Estimates from a network trained on simulations for real and hypothetical materials (not first-principles results)

1. LiS2 (space group P21/c): ML-r2SCAN+rVV10 and r2SCAN elastic tensor component C12 18 GPa
2. Zn4Ga5Al3O16 (space group P21): ML-DFT (r2SCAN) minimum lattice thermal conductivity 1.77 W/mK
3. BaBe3Hg2As4 (space group C2): ML-r2SCAN+rVV10 Debye temperature T_D 259 K
4. HfZr2Cu2Pd4 (space group I4/mmm): ML-DFT (r2SCAN) root-mean-square Fermi velocity 4.30 ×10⁵ m/s